Output of a DFT surrogate for possibly hypothetical materials.

| crystal | space group | case | theory | remark | result |
|---|---|---|---|---|---|
| La2CoTiS5 | Pnma | - | ML-GW (G₀W₀@r2SCAN) | - | predicted band gap 0.70 eV |
| Ca4HgO5 | I4 | neutral vacancy on the Hg sublattice, Hg-rich | ML-r2SCAN | - | formation enthalpy 2.75 eV |
| Tm2CoGa2 (0 0 1) surface | I4/mmm | - | ML-r2SCAN | - | WF 2.94 eV |
| Ta solute in Al at 850 K | - | - | ML-r2SCAN | - | grain boundary segregation free energy -0.31 eV |
| Ru2IrO7 (0 0 1) surface | P21212 | - | ML-r2SCAN+rVV10 | - | specific surface energy 1.39 J/m^2 |
| β-(AlxGa1−x)2O3 (x = 0.125)/β-Al1.25In0.25Ga0.5O3 interface, (010) orientation, at the in-plane lattice constant of β-Al1.5Ga0.5O3 | - | - | an ML model of a dielectric-dependent hybrid + spin-orbit coupling | this method failed a lab check | barrier height for holes going from the first layer to the second layer 0.17 eV |
| VRh3 on CdZnTe2(001) | - | - | ML-r2SCAN with HSE06 band edges | this method failed a lab check | barrier height ΦBn 0.92 eV |
| orthorhombic arsenic(V) oxide | - | Si dopant on an As site | ML-r2SCAN with HSE06 band edges | further charges may be stable | acceptor ionization energy (0/-1) 1.38 eV |
| Cs2Cu6Si5 | P31m | - | ML-r2SCAN | - | predicted band gap 0.00 eV |
| WIr on InGaP2(001) | - | - | ML-r2SCAN | - | interface energy per unit area 0.87 J/m^2 |
| stannite copper magnesium tin sulfide | - | Sb dopant on a Sn site | ML-r2SCAN with HSE06 band edges | further charges may be stable | E(+1/0) - E_VBM 0.75 eV |
| Pd2As on BAs(001) | - | - | ML-r2SCAN with HSE06 band edges | this method failed a lab check | barrier height ΦBn 1.43 eV |
| InxGa1−xAs (x = 0.5)/In0.75Al0.25As0.625P0.375 interface, (001) orientation, at the in-plane lattice constant of AlP | - | - | ML-HSE06 + spin-orbit coupling | this method failed a lab check | barrier height for electrons going from the first layer to the second layer 0.09 eV |
| Ge/Si1−xGex (x = 0.9375) interface, (110) orientation, at the in-plane lattice constant of InAs | - | - | ML-HSE06 + spin-orbit coupling | this method failed a lab check | barrier height for electrons going from the first layer to the second layer 0.03 eV |
| Mg2LuO3Br | P4/nmm | - | ML-r2SCAN | - | CBM effective mass 0.40 m_e |
| monolayer phosphorene on Ir(100) | - | - | ML-r2SCAN+rVV10 with HSE06 band edges | this method failed a lab check | barrier height ΦBn 0.28 eV |
| Nb(110) with a Ta5N6(0001) overlayer | - | - | ML-r2SCAN+rVV10 | this method failed a lab check | ideal work of separation (W_sep) 3.42 J/m^2 |
| Sc3Bi | Pnma | (102) surface | ML-r2SCAN | - | WF 3.34 eV |
| Mg3CrSe4 (10-14) surface | R-3m | - | ML-r2SCAN | - | specific surface energy 0.41 J/m^2 |
| Pmmn Ag3Sn(001) on P63/mmc C(0001) | - | - | ML-r2SCAN+rVV10 | this method failed a lab check | ideal work of separation (W_sep) 0.38 J/m^2 |
| N18H7F5 | C2/c | - | ML-r2SCAN+rVV10 | - | effective mass of a hole (m*h) 12.4 m_e |
| PtTe/single-layer BiOBr contact | - | - | ML-r2SCAN+rVV10 | - | ideal work of separation (unrelaxed) 0.24 J/m^2 |
| orthorhombic perovskite BaTiO3(100) with a ScAuSn(100) overlayer | - | - | ML-r2SCAN+rVV10 | this method failed a lab check | ideal work of separation (W_sep) 1.34 J/m^2 |
| Sr16Be8Au12O3 | P4/mmm | - | ML-r2SCAN | - | formation enthalpy -0.90 eV atom⁻¹ |
| Sn-In-Al-O glass (cation ratio Sn:In:Al = 59:33:8) | - | - | ML-r2SCAN+rVV10 | a learned potential made the glass | formation energy E_f -1.86 eV atom⁻¹ |
| BaVO3Br (0 0 1) surface | Pnma | from the bulk band edges | ML-r2SCAN | - | ionisation energy 7.14 eV |
| Ti6Al4GaBO6 | Cm | - | ML-r2SCAN | - | formation enthalpy -2.01 eV atom⁻¹ |
| NiTi4O9 | Pmmn | - | ML-HSE06 | - | formation enthalpy -2.93 eV atom⁻¹ |
| Zn3GeB3Pd15 | R3m | Zn and Ge on each other's sites, charge: 0 | ML-r2SCAN | - | energy cost of swapping two nearby atoms 0.03 eV |
| Si4O7 | P42/m | - | ML-DD-RSH-CAM with spin-orbit coupling | - | predicted band gap 8.14 eV |
| SrCa3O4 (01-13) surface | P-3m1 | - | ML-r2SCAN+rVV10 | - | ionisation energy 3.97 eV |
| ZrGeO4(103) contacted by TaS2(0001), lattice match 3 | - | - | ML-r2SCAN+rVV10 with HSE06 band edges | this method failed a lab check | barrier height ΦBn 3.59 eV |